Rough figures, taken from calculations and perturbed at random

We ran approximate HSE on S on N's site next to a vacancy of Ga in wurtzite GaN [P63mc] (remark: S_N–v_Ga can rearrange into a lower defect) and found that its E_b (S_N[1+] + V_Ga[0] ⇌ (S_N-V_Ga)[1+], positive if bound) is 2.13 eV.

We ran approximate HSE on N on O's site next to Na on Zn's site in wurtzite ZnO [P63mc] (remark: a level of Na_Zn may be missing) and found that its E_b (N_O[0] + Na_Zn[1-] ⇌ (N_O-Na_Zn)[1-], positive if bound) is 0.29 eV.